Approximate values from a learned model for known or invented materials (not simulated directly)

ML-r²SCAN gives Si0.76Ta0.24O2.12 glass (remark: a learned potential made the glass) a formation energy of -2.93 eV/atom.

ML-r²SCAN+rVV10 gives AgZnMgAlTe4 (space group P222) a shear modulus of 16.6 GPa.

ML-r²SCAN gives a neutral vacant N site (Va_N) in Sr5TaN5 (space group No. 57) (N-rich chemical potentials) a formation energy of 2.75 eV.

ML-r²SCAN+rVV10 predicts that 1L-arsenene/Mo(111) has a unrelaxed work of separation of 4.41 J/m².

ML-r²SCAN gives CaLaAgGe (space group No. 216) an estimated band gap of 0.00 eV.

ML-r²SCAN gives GdMoB4 (space group Pbam) an electron effective mass of 0.58 electron masses.

an ML model of the study of a defect (r²SCAN+rVV10, against HSE06's band edges) predicts that a F-for-S substitution (F_S) in Ag2CdSnSe2S2 (space group No. 5) (remark: further charges may be stable) has a defect's formation energy in mid-gap, under the growth that favours it of 1.11 eV.

ML-r²SCAN and r²SCAN+rVV10 predicts that ordered CuGa0.5Al0.5Se2 (space group No. 82) has an electronic permittivity of 8.0.

ML-r²SCAN predicts that non-crystalline Fe0.61B0.2Co0.1W0.09 (remark: a learned potential made the glass) has a density of 9.02 g/cm³.

ML-r²SCAN+rVV10 gives BaMg2SnOS3 (space group No. 15) an electron effective mass of 0.61 electron masses.

ML-r²SCAN gives a neutral vacant O site (Va_O) in ordered Ca0.25Sr1.75ScNbO6 (space group No. 115) (O-rich chemical potentials) a formation energy of 6.25 eV.

ML-r²SCAN gives La4NiSb (space group P21/m) an estimated band gap of 0.00 eV.

ML-r²SCAN predicts that Mg6Rh2Sb (space group Immm) has a plasma frequency of 3.21 eV.

ML-r²SCAN+U gives Sr4MnFe3BiO12 (space group No. 186) a shear modulus of 62 GPa.

ML-r²SCAN predicts that NaNd2SbAs4 (space group Pnn2) has an electronic permittivity by r2SCAN of 14.4.

ML-r²SCAN+rVV10 predicts that PtSn3Se4S4 (space group No. 166) (remark: without LO-TO splitting) has a highest zone-center phonon of 316 cm⁻¹.

ML-GGA-PBEsol gives Co8CuSb7Pt8 (space group No. 216) a shear modulus of 41.8 GPa.

ML-r²SCAN gives ZrTi2Ni3 (space group No. 164) a bulk modulus of 154 GPa.

ML-r²SCAN+rVV10 predicts that the PbO(001)/Rh(001) interface (remark: this method failed a lab check) has a work of separation of 1.41 J/m².

ML-HSE gives C18H16CdN14Sr2 (2-10) (space group No. 2) (from the bulk band edges) an ionization energy of 7.09 eV.

ML-r²SCAN gives Hf2AsPS2 (space group No. 44) a shear modulus of 82 GPa.

ML-r²SCAN+rVV10 predicts that AgScTe2 (space group No. 166) has an estimated band gap of 0.44 eV.

ML-r²SCAN with HSE06 band edges gives the Sc2Pt/AlN(0001) metal-semiconductor junction (remark: this method failed a lab check) an electron barrier of 2.78 eV.

ML-r²SCAN predicts that melilite-type Y2Be2GeO7 (101) has an ionization energy of 6.35 eV.

ML-HSE gives Rb6La2Y3ScSe12 (space group No. 2) an estimated band gap of 2.89 eV.

ML-r²SCAN+rVV10 gives niobium boron oxynitride glass (Nb0.89B0.11O0.36N1.353) (remark: a learned potential made the glass) a formation energy of -1.50 eV/atom.

ML-r²SCAN+rVV10 gives amorphous Si42Al22Ba20Zr16 oxide (remark: a learned potential made the glass) a density of 3.66 g/cm³.

ML-r²SCAN gives Ba3Ti2Po2O12 (space group No. 166) an electron effective mass of 0.71 electron masses.

an ML model of the study of a defect (r²SCAN, against HSE06's band edges) gives interstitial F (F_i) in Cd2OTe (space group No. 122) (remark: further charges may be stable) a defect's formation energy in mid-gap, under the growth that favours it of 0.53 eV.

an ML model of a learned potential predicts that amorphous Y55Si40Sc5 oxide has a density of 4.11 g/cm³.

ML-r²SCAN gives Sc as a dilute alloying solute in indium (space group No. 141) a heat of solution from its element of -0.79 eV.

an ML model of a dielectric-dependent hybrid with spin–orbit coupling predicts that BaHf0.75Ti0.25O3/LaGa0.5In0.5O3 on BaTi0.5Ge0.5O3(001) (remark: this method failed a lab check) has an electron barrier from the first layer into the second of 1.00 eV.